Rough figures, taken from calculations and perturbed at random

Compound & Space group & Case & Theory & Binding energy (positive if they attract) (Fermi level at the conduction band's bottom) [eV] \\
\hline
diamond cubic Si & Fd-3m & C on Si's site next to interstitial Li & approximate hybrid DFT (HSE06) & -0.14 \\